formula & space group & case & method & remark & result \\
\hline
Cu2InAlS4 & I-42m & - & ML-r²SCAN & - & strongest infrared line 404 cm-1 \\
HoSbO4 & P21/c & - & ML-r²SCAN & - & electron Frohlich coupling 1.89 \\
HfGeTe4 & Cmc21 & - & ML-r2SCAN+rVV10 & - & electron mass (along c) 0.51 m_e \\
Mg2Cd2Te3S & C2 & - & ML-r2SCAN+rVV10 and r2SCAN & - & largest longitudinal d 4.9 pC/N \\
SrCuSbOSe2 & P21/m & Sn_Sb defect, in the growth that favours it most & ML-r2SCAN with HSE06 band edges & further charges may be stable & formation energy with Fermi level at valence band top (charge -1) 1.24 eV \\
Rb3Y2NpSe6 & C2/m & (30-1) surface, from the bulk band edges & ML-r²SCAN & - & electron affinity 2.45 eV \\
RbTl2GaF6 & Fm-3m & - & ML-r²SCAN & - & electron density of states mass 1.19 m_e \\
Zr6In2SnPdRu5 & P42/mcm & - & ML-r²SCAN & - & magnetisation 0.019 T \\
Sb4Te3Pt & Pmm2 & - & ML-r²SCAN & - & sunlight absorbed by an opaque piece 29.0 % \\
Sc4Cu3Zn & Pmmm & - & ML-r²SCAN & - & resistivity times mean free path along best axis 9.8 ×10⁻¹⁶ Ω m² \\
K2Mg2O3 & I213 & - & ML-r²SCAN & - & largest longitudinal d 1.1 pC/N \\
CdF4C4O6 & I222 & - & ML-r²SCAN & - & estimated least direct gap 5.02 eV \\
LaTi2N3 & Immm & - & ML-r²SCAN & - & least unscreened plasma energy over polarisations 2.99 eV \\
Mg4SnSe5 & C2/m & - & ML-r2SCAN + SOC & - & conduction spin splitting 0.0 meV \\
GaPd2Cu & P4/mmm & - & ML-r²SCAN & - & permittivity at 633 nm (ε2) 23.1 \\
Hf5Pd25Te8 & I4/m & - & ML-r²SCAN & - & lowest plasmon 13.5 eV \\